Q: What does ML-r²SCAN+U+rVV10 give for eldfellite-type NaV(SO$_4$)$_2$?
A: The CBM effective mass is 12 m_0.

Task: estimate the ML-r²SCAN+rVV10 result for a neutral V$_{S}$ center in Sn$_3$S$_5$ in No. 2 (S-rich).
Answer: defect formation enthalpy ΔH$_f$ 1.1 eV